# Values estimated by a neural network (not first-principles results)

At the ML-DFT-r2SCAN level, a-Al2O3 with a SbIr overlayer (remark: a learned potential made the glass; this method failed a lab check) shows an effective work function of 4.7 eV.